Estimates, from a fitted model

Columns: ML-estimated volume per atom [Å^3]; ML-estimated volume modulus [GPa]; ML-estimated highest phonon frequency [cm⁻¹]; ML-estimated point of fusion [kelvins]; ML-estimated total thermal conductivity [W m⁻¹ K⁻¹]
LaH<sub>3</sub>Se<sub>2</sub>O<sub>9</sub>: 12.73 46 1800 782 1.7
Cs2Zr2NiH12Cl12O6: 17.86 16 2200 611 1.0
Na<sub>5</sub>SbP<sub>2</sub>O<sub>8</sub>F<sub>2</sub>: 13.25 46 1100 1003 1.2
La<sub>2</sub>NBr<sub>3</sub>: 27.4 39 400 1315 1.4
SmNaSe<sub>2</sub>: 26.5 39 180 1669 2.4
CoB<sub>12</sub>H<sub>36</sub>C<sub>4</sub>Ga<sub>2</sub>O<sub>32</sub>: 9.19 22 3400 518 1.8
Ga<sub>3</sub>Na<sub>8</sub>KAs<sub>6</sub>: 24.6 29 280 997 1.2
Mn<sub>2</sub>NaP<sub>2</sub>HO<sub>9</sub>: 10.84 78 1800 1143 2.5
Cd<sub>3</sub>P<sub>2</sub>H<sub>4</sub>S<sub>10</sub>: 19.85 25 1800 776 1.2
Ni<sub>4</sub>Rb<sub>2</sub>P<sub>4</sub>O<sub>15</sub>: 12.74 63 1100 1541 3.7
Co<sub>2</sub>P<sub>2</sub>H<sub>4</sub>SiO<sub>7</sub>: 10.76 55 2500 955 2.4
Ce<sub>0.34</sub>Mn<sub>1.66</sub>P<sub>2</sub>AuO: 15.30 100 580 1331 1.8
SnLu<sub>3</sub>O: 20.2 100 360 2097 12
BaBr<sub>2</sub>H<sub>12</sub>O<sub>6</sub>: 11.91 21 3400 552 1.3
Cu<sub>4</sub>Gd<sub>4</sub>K<sub>2</sub>S<sub>9</sub>: 21.4 56 310 1413 1.2
CdH<sub>10</sub>Br<sub>4</sub>N<sub>2</sub>O: 14.13 17 2800 542 0.8
TlHCo2Ti4O12: 10.66 170 1100 1482 1.9
AgCu<sub>4</sub>Sr: 16.76 80 230 1131 60
AlHNaO₅P: 9.59 90 2100 1216 3.2
InP<sub>0.89</sub>Sb<sub>0.11</sub>: 26.3 66 320 1179 13
Pd<sub>2</sub>Ge<sub>3</sub>: 16.74 120 240 981 28
Mo3H15C3S4Ge3 (space group P-1): 12.12 20 2400 551 2.5
Rb5HfAs3: 36.4 19 230 1095 0.77
Y2PInO6: 13.30 120 920 1764 2.3
SnSr<sub>2</sub>NaO<sub>4</sub>F: 14.78 80 730 1885 2.0
Ti<sub>4</sub>SrO<sub>9</sub>: 11.53 150 870 1853 1.9
Gd<sub>4</sub>Si<sub>3</sub>Se<sub>12</sub>: 25.2 50 430 1389 1.0
AgIn<sub>3</sub>Rb<sub>2</sub>Se<sub>6</sub>: 31.0 25 240 1056 0.59
Fe<sub>4</sub>Mn<sub>3</sub>YO<sub>12</sub>: 10.20 190 690 1731 4.7
orthorhombic C<sub>6</sub>H<sub>2</sub>ON<sub>2</sub>S (space group Fdd2, orthorhombic): 12.28 11 3200 542 3.4
V<sub>7</sub>Ta<sub>5</sub>O<sub>30</sub>: 16.40 79 1000 1733 5.0
monoclinic LiK<sub>3</sub>C<sub>4</sub>O<sub>4</sub>N<sub>4</sub> (space group P2<sub>1</sub>/c, monoclinic): 14.99 20 2100 650 1.5